ML estimates for known or invented materials (not simulated directly)

As1 Cd2 P1 Sr1 (Cccm); ML-r²SCAN; valence-band hole effective mass: 0.40 m_0
HoZn2Co9 (R-3m), (01-15) surface; ML-r²SCAN; specific surface energy: 2.02 J/m^2
Ba1 Rh2 Se4 (Fd-3m), Al_Ba; ML-HSE06 (remark: further charges may be stable); (0/+1) charge transition level above the VBM: 0.97 eV
Sr6RhPt2 (P-31m); ML-r²SCAN; resistivity ρ at 300 K: 29.6 uOhm cm
Be1 O7 W3 (P6_3); ML-r²SCAN; E_f: -2.19 eV atom⁻¹
Ba2 Ce3 H7 Te3 (P-1); ML-r²SCAN; high-frequency dielectric constant: 6.59
78SiO2·22BaO glass; ML-r²SCAN+rVV10 (remark: a learned potential made the glass); mass density (ρ): 3.14 g/cm³
Ga1 Mo2 N1 (P6_3/mmc), (0001) slab; ML-r²SCAN; specific surface energy: 1.92 J/m^2
64B2O3·36Al2O3 glass; ML-r²SCAN+rVV10 (remark: a learned potential made the glass); per-atom formation energy: -2.75 eV atom⁻¹
zirconium carbide (Fm-3m), (100) slab; an ML model of the study of adsorption in HSE06 (starting from r²SCAN's structures); HSE06 ΔE_ads(H): -0.69 eV
Co1 N6 Ta4 (I-43m); ML-r²SCAN; resistivity ρ at 300 K: 166 uOhm cm
Al(001) on Ni2Si(100) (Co2Si structure); ML-r²SCAN+rVV10 (remark: this method failed a lab check); separation work: 3.30 J/m^2
Li2CdSn (Pmma); ML-r²SCAN; E_f: -0.30 eV atom⁻¹
Na3TiO7 (C2221), (011) surface; ML-r²SCAN; specific surface energy: 0.43 J/m^2
a-SiO2/a-HfO2 (oxide layer: 50% Sc + 50% Yb); ML-r²SCAN (remark: a learned potential made the glass; this method failed a lab check; the HfO2 is largely crystalline); Vth shift: -0.179 V
Be2 Mg1 S3 (Cc), Al_Mg; an ML model of the study of a defect (r²SCAN, against HSE06's band edges) (remark: further charges may be stable); formation energy of the defect with the Fermi level at mid-gap, under growth conditions that favour it: -0.53 eV